Learned estimates of DFT results for materials that may not exist (not simulated directly):

When rhombohedral lutetium aluminum chromium oxide Lu$_{2}$AlCrO$_{6}$ [No. 146] is calculated with ML-r²SCAN+U, the hole effective mass is 6.7 mₑ.
When orthorhombic yttrium indium gallium telluride Y$_{2}$InGaTe$_{6}$ [No. 36] is calculated with ML-r²SCAN+rVV10, the bulk modulus K is 29.6 GPa.